Surrogate-model predictions

At the estimated DFT-HSE06 level, hafnium-site copper neighboring hafnium-site nickel in monoclinic hafnia (remark: shallow levels aren't counted) shows a transition level above valence band (-2/-3) of 2.07 eV.
At the ML-DFT-HSE06 level, gallium-site indium neighboring gallium-site phosphorus in β-gallium(III) oxide (remark: shallow levels aren't counted) shows a transition level above valence band (+2/0) of 3.67 eV.